Estimates, from a fitted model

Columns: ML-estimated elastic constant C12 [GPa]; ML-estimated shear modulus G [GPa]; ML-estimated average volume per atom [Å³]; ML-estimated thermal conductivity λ [W/(cm K)]
F2 is 3.57 3.5 15.15 0.0233
As0.03Cl5Sb0.97 is 5.7 4.3 31.3 0.0107
YNb3 is 89 27 20.6 0.151
Eu3TlPH7Br7 is 13.8 11 21.9 0.0093
Co2.43Fe0.4559Mn0.0141Ca0.12Al1.98Si3O12 is 119 100 9.57 0.0470
MgCu2Sn is 67 42 16.05 0.80
GeGa2O4 is 40.2 31 13.72 0.0325
NaAl5 is 31.5 23 20.4 0.471
La3Sb is 31.3 27 32.8 0.066
Mg9In2Sb8 is 32.9 17 27.8 0.0190
Mg0.96V0.04O is 96 120 9.38 0.161
Si7W3 is 120 190 13.44 0.55
Ca2VIn2 is 27.2 27 26.1 0.0230
HfSn3 is 71 33 23.2 0.260
HoH0.93O1.07 is 74 67 12.07 0.0385
Ba12Be17O29 is 73 49 13.52 0.0386
ScSbO4 (space group P3121) is 97 90 11.56 0.153
BaO6 is 21.5 10 15.70 0.0108
Fe2.925Ca0.081Pb0.069Lu0.095Al1.805Si3O12 is 110 90 9.71 0.0397
Y3Ga6Os is 56 59 19.38 0.110
Al5Dy3Se12 is 28.6 26 24.7 0.0129
N1.5Cl0.5 is 5.5 4.4 18.49 0.0260
KCl0.77Br0.23 (space group Fm-3m, #225) is 7.2 9 32.3 0.0365
AgCdF3 is 58 21 14.23 0.0165